Calculated results with some random noise added

## BN (F-43m), Hf migration by the interstitial mechanism, zinc-blende, charge +4
approximate DFT (r2SCAN) results
E_m (3D): 4.09 eV